Estimated by a model fitted to DFT

wurtzite BeO, 1NN complex of N at an interstitial site with a single Ge atom replacing Be by ML-HSE06 => binding energy associated with Ge_Be(-2) + N_i(-3) → Ge_Be–N_i(-5) -0.59 eV
zircon (ZrSiO4), one Sc atom in place of a host Zr atom with the Sb-on-Si substitution as its nearest neighbour by ML-HSE06 => binding energy with pair and constituents neutral 5.08 eV
hexagonal La2O3, Ti replacing a La atom paired with a vacant La site by ML-HSE06 => E_B (neutral) 3.51 eV
β-Si3N4, Si_N-Te_N pair by surrogate HSE06 => binding energy of the complex formed via Si_N(-1) + Te_N(+1) → Si_N–Te_N(0) 1.06 eV
ferroelectric orthorhombic HfO2, Cu interstitial beside a Ca_Hf substitution by ML-estimated HSE06 => binding energy in the neutral charge state 6.36 eV
wurtzite AlN, Fe_Al-Sc_Al complex by estimated HSE06 => reaction energy gain for Fe_Al(+1) + Sc_Al(0) → Fe_Al–Sc_Al(+1) 0.12 eV
HfZrO4 [Pc], N occupying one O site as a nearest neighbour of P substituting for Zr, an ordered alloy by ML-estimated HSE06 => binding energy in the neutral charge state 3.81 eV
α-Al2O3, Fe atom occupying an Al site next to substitutional Zn on the Al sublattice by surrogate HSE06 => energy lowering upon pairing, Fe_Al(-2) + Zn_Al(-1) → Fe_Al–Zn_Al(-3) -0.78 eV
cubic AlAs, Cl occupying one As site immediately neighbouring the Na_Al substitutional defect by estimated HSE06 => complex binding energy with E_F at the conduction band's bottom 1.13 eV
zinc-blende InP, Te occupying one P site adjacent to the N-on-P substitution by ML-predicted HSE06 => binding energy (positive if they attract) (Fermi level at mid-gap) 0.11 eV
zinc-blende GaAs [F-43m], nearest-neighbour configuration of Na occupying one Ga site and an extra Co atom between lattice sites by ML-HSE06 => binding energy (positive if they attract) (between neutral defects) 1.96 eV
zinc-blende ZnTe, nearest-neighbour configuration of the Li_Zn substitutional defect and a single P atom replacing Te by ML-HSE06 => binding energy associated with Li_Zn(-1) + P_Te(-1) + h⁺ → Li_Zn–P_Te(-1) -0.11 eV
α-quartz SiO2 [P3221], complex of the Si vacancy and an extra, interstitial N atom by ML-predicted HSE06 => stabilization energy of the pair in v_Si(0) + N_i(+2) → v_Si–N_i(+2) 4.36 eV
4H-SiC [P63mc], In_Si-N_Si pair by ML-HSE06 => neutral complex dissociation energy 2.57 eV
rhombohedral LaAlO3, Mn_Al-Re_Al pair by ML-predicted HSE06 => binding energy of the +5 complex -0.48 eV
diamond-cubic Ge [Fd-3m], nearest-neighbour configuration of Ni at an interstitial site and Sb at a site normally held by Ge by surrogate HSE06 => binding energy (positive if they attract) (between neutral defects) -0.07 eV
diamond cubic Si [Fd-3m], silver replacing a silicon atom next to a beryllium interstitial by surrogate HSE06 => binding energy for E_F pinned at the conduction band's bottom 1.46 eV
CuAu-I ordered InGaAs2 [P-4m2], W on the In site next to a vacancy on the As site, an ordered alloy by ML-predicted HSE06 => energy gain upon W_In(+1) + v_As(+1) → W_In–v_As(+2) 0 eV
2H-WS2 [P63/mmc], interstitial Fe beside Mg at a W site by ML-estimated HSE06 => binding energy with pair and constituents neutral 3.06 eV
rutile GeO2, complex of a gallium atom occupying a germanium site and substitutional potassium on the germanium sublattice by estimated HSE06 => binding energy (positive if they attract) (between neutral defects) 1.39 eV
beta-Ga2O3 [C2/m], complex of fluorine substituting for oxygen and a molybdenum atom occupying a gallium site by ML-HSE06 => binding energy for all-neutral constituents 0.07 eV
cubic Y2O3 [Ia-3], Ge_Y-Mn_Y complex by ML-HSE06 => binding energy evaluated at the conduction band's bottom -0.72 eV
rock-salt MgO, vacant O site with the C_i defect as its nearest neighbour by surrogate HSE06 => binding energy (positive if they attract) (v_O(0) + C_i(-1) → v_O–C_i(-1)) 2.01 eV
bixbyite In2O3, interstitial H next to interstitial H by surrogate HSE06 => binding energy of the pair in charge state +2 -0.28 eV
bulk 2H-MoS2, nearest-neighbour pair of Sb substituting for Mo and Ba on the Mo sublattice by ML-estimated HSE06 => binding energy associated with Ba_Mo(-2) + Sb_Mo(-1) → Ba_Mo–Sb_Mo(-3) -0.7 eV
zinc-blende GaP, Cl at a P site paired with an extra, interstitial N atom by ML-predicted HSE06 => reaction energy gain for Cl_P(0) + N_i(-1) → Cl_P–N_i(-1) 0.83 eV
wurtzite GaN, Fe_Ga substitution paired with Hf in place of one Ga atom by ML-predicted HSE06 => binding energy evaluated at mid-gap 0.09 eV
zinc-blende GaSb, Al on Ga's site next to Te on Sb's site by ML-HSE06 => fixed-charge binding energy for Al_Ga(0) + Te_Sb(+1) → Al_Ga–Te_Sb(+1) 0.06 eV
InGaZnO4 [P2/m], Be on Zn's site next to W on In's site, an ordered alloy by ML-HSE06 => binding energy of the pair in charge state +3 0.16 eV
zinc-blende SiGe [F-43m], Sc on Si's site next to interstitial Be, an ordered alloy by estimated HSE06 => binding energy for E_F pinned at the conduction band's bottom 0.28 eV
monoclinic ZrO2 [P21/c], interstitial lithium paired with a sodium atom at an interstitial site by ML-HSE06 => E_B (neutral) 0.59 eV
wurtzite ZnO, Li on Zn's site next to Re on Zn's site by ML-estimated HSE06 => binding energy when E_F lies at mid-gap 1.38 eV